Values estimated by a neural network:

Compound  Space group  System  Functional  Remark  (-/0) CTL above the VBM [eV]
Ag2SO3  P21/c, no. 14  Ni substitutional on Ag  ML-DD-RSH-CAM  further charges may be stable  4.11
Hf2RhIrAs2  Pm  C on As's site  ML-HSE06  further charges may be stable  0.09
BaSrCaWO6  P-1, no. 2  N substitutional on O  ML-DD-RSH-CAM  further charges may be stable  3.03
Y2Hf2O5Se2  I4/mmm, no. 139  Zr substitutional on Hf  ML-HSE06  further charges may be stable  2.99
Ag3NSeO3  R3c, no. 161  Ag vacancy  ML-HSE06  further charges may be stable  0.76
HfGeO4  I41/a  Cr on Hf's site  ML-r2SCAN with HSE06 band edges  further charges may be stable  2.26
K2CO3  C2/c, no. 15  Cl substitutional on O  ML-HSE06  further charges may be stable  3.54
MgZnSe2  Pmn21, no. 31  Zn antisite on the Se site  ML-DD-RSH-CAM  further charges may be stable  3.22